Machine-learning estimates, not calculations

monoclinic HfO2, phosphorus atom occupying an oxygen lattice site paired with a copper atom occupying a hafnium lattice site
functional: ML-predicted HSE06
remark: shallow levels aren't counted
(2−/0) charge transition level below the CBM: 2.39 eV

HfSiO4 in I41/amd, Sb on Hf's site next to interstitial H
functional: estimated HSE06
remark: shallow levels aren't counted
(0/2+) charge transition level below the CBM: 3.77 eV

C in Fd-3m, Hf on C's site next to Pt on C's site
functional: estimated HSE06
remark: shallow levels aren't counted
(+/2+) charge transition level below the CBM: 4.41 eV

GaP, sulfur atom occupying a phosphorus lattice site paired with a sodium atom occupying a gallium lattice site
functional: ML-predicted HSE06
remark: shallow levels aren't counted
(−/0) charge transition level below the CBM: 2 eV

4H-SiC in P63mc, Cl on C's site next to Ti on Si's site
functional: estimated HSE06
remark: shallow levels aren't counted
(2+/3+) charge transition level below the CBM: 1.81 eV

monoclinic ZrO2 in P21/c, Sb on Zr's site next to Sc on Zr's site
functional: estimated HSE06
remark: shallow levels aren't counted
(0/+) charge transition level below the CBM: 4.76 eV

hexagonal La2O3, tungsten atom occupying a lanthanum lattice site paired with a niobium atom occupying a lanthanum lattice site
functional: estimated HSE06
remark: shallow levels aren't counted
(−/0) charge transition level below the CBM: 0.9 eV

rutile SnO2, tungsten atom occupying a tin lattice site paired with an antimony atom occupying a tin lattice site
functional: surrogate HSE06
remark: shallow levels aren't counted
(+/2+) charge transition level below the CBM: 0.46 eV

InGaZnO4 in P2/m, La on Ga's site next to Sc on Ga's site, an ordered alloy
functional: ML-HSE06
remark: shallow levels aren't counted
(0/+) charge transition level below the CBM: 2.64 eV

monoclinic HfZrO4 in Pc, No. 7, vacancy on the zirconium sublattice paired with a barium atom occupying a hafnium lattice site, alloy in an ordered configuration
functional: ML-HSE06
remark: shallow levels aren't counted
(−/0) charge transition level below the CBM: 4.05 eV

cubic CaF2, manganese atom occupying a calcium lattice site paired with a gallium atom occupying a calcium lattice site
functional: estimated HSE06
remark: shallow levels aren't counted
(0/+) charge transition level below the CBM: 3.07 eV

ZnO, interstitial zinc paired with a gallium atom occupying a zinc lattice site
functional: ML-predicted HSE06
remark: shallow levels aren't counted
(+/3+) charge transition level below the CBM: 0.26 eV

α-quartz SiO2 in P3221, No. 154, interstitial oxygen paired with a niobium atom occupying a silicon lattice site
functional: ML-HSE06
remark: shallow levels aren't counted
(+/2+) charge transition level below the CBM: 7.76 eV

beta-Ga2O3 in C2/m, C on Ga's site next to a vacancy of Ga
functional: ML-predicted HSE06
remark: shallow levels aren't counted
(+/2+) charge transition level below the CBM: 2.98 eV

theta-Al2O3, lithium interstitial defect paired with a magnesium atom occupying an aluminum lattice site
functional: ML-predicted HSE06
remark: shallow levels aren't counted
(0/+) charge transition level below the CBM: 6.45 eV

zinc-blende InP in F-43m, Al on In's site next to O on P's site
functional: ML-estimated HSE06
remark: shallow levels aren't counted
(0/+) charge transition level below the CBM: 0.13 eV

Ge, substitutional titanium atom paired with a substitutional nitrogen atom
functional: ML-predicted HSE06
remark: shallow levels aren't counted
(−/0) charge transition level below the CBM: 0.51 eV

Si, hydrogen interstitial defect paired with a chromium interstitial defect
functional: ML-HSE06
remark: shallow levels aren't counted
(0/+) charge transition level below the CBM: 0.9 eV

tetragonal SrTiO3 in I4/mcm, Fe on Ti's site next to Zr on Ti's site
functional: ML-predicted HSE06
remark: shallow levels aren't counted
(−/+) charge transition level below the CBM: 2.52 eV

h-BN, vacancy on the boron sublattice paired with a magnesium atom occupying a boron lattice site
functional: estimated HSE06
remark: shallow levels aren't counted
(2−/−) charge transition level below the CBM: 1.8 eV

zinc blende ZnS, carbon interstitial defect paired with a lutetium atom occupying a zinc lattice site
functional: ML-estimated HSE06
remark: shallow levels aren't counted
(−/0) charge transition level below the CBM: 1.25 eV

beta-Si3N4 in P63/m, C on N's site next to Re on Si's site
functional: ML-predicted HSE06
remark: shallow levels aren't counted
(0/+) charge transition level below the CBM: 3.92 eV

anatase (TiO2), manganese interstitial defect paired with a niobium atom occupying a titanium lattice site
functional: ML-predicted HSE06
remark: shallow levels aren't counted
(6+/8+) charge transition level below the CBM: 2.59 eV

GaN, manganese interstitial defect paired with a cadmium atom occupying a gallium lattice site
functional: estimated HSE06
remark: shallow levels aren't counted
(−/0) charge transition level below the CBM: 0.3 eV

GaAs, manganese interstitial defect paired with a chromium interstitial defect
functional: estimated HSE06
remark: shallow levels aren't counted
(2+/3+) charge transition level below the CBM: 1.32 eV